IrPSe [Pbca, no. 61] by ML-r2SCAN meta-GGA => non-SOC r2SCAN band gap 1.6 eV
BrV₃O₉ [C2/c, no. 15] by ML-r2SCAN meta-GGA => non-SOC r2SCAN band gap 1.6 eV
Ca₃CdS₄ [P4/mmm, no. 123] by ML-r2SCAN meta-GGA => non-SOC r2SCAN band gap 2.0 eV
Na₃Cd₂CuO₆ [C2/m, no. 12] by ML-r2SCAN meta-GGA => non-SOC r2SCAN band gap 0.9 eV
Tl4Br3ClF24 [C2/m] by ML-r2SCAN meta-GGA => non-SOC r2SCAN band gap 2.7 eV
Cs₂Ga₂Te₃S [C2, no. 5] by ML-r2SCAN meta-GGA => non-SOC r2SCAN band gap 2.2 eV
C18H4N2O4 [Immm] by ML-r2SCAN meta-GGA => non-SOC r2SCAN band gap 1.4 eV
ZnSO₄ [Pmn2₁, no. 31] by ML-r2SCAN meta-GGA => non-SOC r2SCAN band gap 4.9 eV
BiLa₃Te₆ [Cm, no. 8] by ML-r2SCAN meta-GGA => non-SOC r2SCAN band gap 1.3 eV
Na₃GeGa₃O₈ [R3̄m, no. 166] by ML-r2SCAN meta-GGA => non-SOC r2SCAN band gap 4.0 eV
Ca₂ZnAs₂ [Ibam, no. 72] by ML-r2SCAN meta-GGA => non-SOC r2SCAN band gap 1.0 eV
Cs2TaOBr5 [I4mm] by ML-r2SCAN meta-GGA => non-SOC r2SCAN band gap 2.4 eV